Approximate values: calculated results with some random noise added.

For Mn replacing Ga or In at the interface of In0.25Ga0.75As grown on GaAs(001) (1.56 x 10^14 cm^-2), the energy at the In site in the second atomic layer of In0.25Ga0.75As relative to the main interface site at the approximate DFT (r2SCAN) level of theory is about 0.3 eV.
The approximate DFT (r2SCAN) number for the E(Si site, 7th Si atomic layer) − E(main interface site) of Tl substituting for Si at the interface between GaP and the Si(001) substrate (1.69 x 10^14 cm^-2) is about 0.60 eV.
For Be replacing Ga or In at the interface of In0.25Ga0.75N grown on GaN(0001) (2.85 x 10^14 cm^-2), the energy for Ga-site substitution in the In0.25Ga0.75N interior with respect to the main interfacial site at the approximate hybrid DFT (HSE06) level of theory is -0.1 eV.
Q: What is the approximate hybrid DFT (HSE06) energy for Ga-site substitution in the In0.5Ga0.5P interior with respect to the main interfacial site for Cd replacing Ga or In at the interface of In0.5Ga0.5P grown on GaAs(001) (1.56 x 10^14 cm^-2)? A: 0.21 eV.
As for B in place of Ge or Si at the interface of Si0.75Ge0.25 on Si(001) (1.69×10¹⁴ per cm²) (remark: the alloy is an ordered stand-in), the site energy w.r.t. the main interface site (substitutional, 1st Si atomic layer) with approximate DFT (r2SCAN) comes out at about 0.04 eV.
Going by approximate hybrid DFT (HSE06), the ΔE vs. main interface site (Ge site, Si0.5Ge0.5 atomic layer 1) for N incorporated on Ge or Si sites at the boundary between the Si0.5Ge0.5 layer and the underlying Si(111) (1.95 x 10^14 cm^-2) (remark: another sort of site lies lower; the alloy is an ordered stand-in) should be about -0.02 eV.
With the approximate DFT (r2SCAN) functional, the energy of an interstitial in bulk Ge relative to the main interface site for O as an interstitial at the interface of Si0.5Ge0.5 on Ge(001) (1.55×10¹⁴ per cm²) (remark: the alloy is an ordered stand-in) works out to about 1.79 eV.
The value we adopt for the approximate hybrid DFT (HSE06) ΔE vs. main interface site (In site, InP atomic layer 1) of Be in place of Al or In at the interface of In0.5Al0.5As on InP(001) (1.43×10¹⁴ per cm²) is 0.1 eV.
We consider B in place of Ga or In at the interface of In0.5Ga0.5As on InP(001) (1.43×10¹⁴ per cm²), for which the approximate hybrid DFT (HSE06) relative energy (substituting for In in atomic layer 3 of InP, vs. main interface site) is 0.00 eV.
As for Bi in place of N at the interface of In0.25Ga0.75N on GaN(0001) (2.85×10¹⁴ per cm²), the energy for N-site substitution in the GaN interior with respect to the main interfacial site with approximate hybrid DFT (HSE06) comes out at about 0.6 eV.
When Al in place of Ga at the interface of InAs on GaSb(001) (1.33×10¹⁴ per cm²) is treated with approximate DFT (r2SCAN), the energy for Ga-site substitution in the GaSb interior with respect to the main interfacial site is about 0.0 eV.
According to approximate DFT (r2SCAN), the energy at the Al site in the second atomic layer of AlN relative to the main interface site for Mg replacing Al or Ga at the interface of AlN grown on GaN(0001) (2.85 x 10^14 cm^-2) equals about 0.00 eV.
If you need the energy for Sb-site substitution in the GaSb interior with respect to the main interfacial site for C in place of Sb at the interface of InAs on GaSb(001) (1.33×10¹⁴ per cm²), approximate DFT (r2SCAN) gives 0.1 eV.
The relative energy (substituting for In in atomic layer 3 of InP, vs. main interface site) that approximate DFT (r2SCAN) assigns to Sn replacing Ga or In at the interface of In0.5Ga0.5As grown on InP(001) (1.43 x 10^14 cm^-2) is about 0.15 eV.
The energy for Ga-site substitution in the GaN interior with respect to the main interfacial site for Mg in place of Al or Ga at the interface of Al0.25Ga0.75N on GaN(0001) (2.85×10¹⁴ per cm²), according to approximate hybrid DFT (HSE06), is -0.03 eV.
Q: What is the approximate DFT (r2SCAN) site energy when replacing a host atom in the second germanium atomic layer, with the main interface site taken as zero for Te_Ge or Te_Si at the Si0.5Ge0.5/Ge(001) heterointerface (1.55 x 10^14 cm^-2) (remark: the alloy is an ordered stand-in)? A: about 0.13 eV.
Density functional theory with approximate DFT (r2SCAN) puts the energy at the Ge site in the second atomic layer of Si0.25Ge0.75 relative to the main interface site for indium replacing germanium or silicon at the interface between the Ge layer and the Si0.25Ge0.75(001) substrate (1.59 x 10^14 cm^-2) (remark: the alloy is an ordered stand-in) at 0.2 eV.
Applied to Se in place of Ge or Si at the interface of Ge on Si(001) (1.69×10¹⁴ per cm²), approximate hybrid DFT (HSE06) gives the site energy w.r.t. the main interface site (substitutional, 1st Si atomic layer) as 0.05 eV.
